| Compound | Symmetry | Case | Functional | Remark | Result |
|---|---|---|---|---|---|
| Yb3Ge5 on Si(111), with segregated Mg | - | - | ML-r2SCAN | - | energy per unit interface area 0.40 J m-2 |
| amorphous tantalum silicon yttrium oxide (Ta0.57Si0.31Y0.12O2.225) | - | - | an ML model of a learned potential | - | dens. 5.37 g/cm³ |
| CaN2TeO8 | P2_1/c | nitrogen-on-tellurium antisite defect (N_Te) | ML-r2SCAN with HSE06 band edges | further charges may be stable | (+1/0) donor level above the valence band 1.34 eV |
| AcLaNF5 | Immm | (121) surface plane, from the bulk band edges | ML-r2SCAN+rVV10 | - | E_vac − E_VBM 5.70 eV |
| amorphous Ta1O1.82N0.45 on Ge7Sn | - | - | ML-r2SCAN with hybrid band edges | a learned potential made the glass; this method failed a lab check | conduction band offset (insulator relative to the semiconductor) 1.65 eV |
| Sr2GaPTe5 | Cmc2_1 | - | ML-r2SCAN+rVV10 | - | G 17.4 GPa |
| amorphous Al-H-Si (33 at.% H and 32 at.% Si, balance Al, 1.960 g/cc) | - | - | ML-r2SCAN+rVV10 | a learned potential made the glass | Young's modulus 70 GPa |
| amorphous hafnium aluminum germanium oxide (Hf0.52Al0.28Ge0.2O1.86) | - | - | ML-r2SCAN | a learned potential made the glass | static dielectric constant ε_0 13.8 |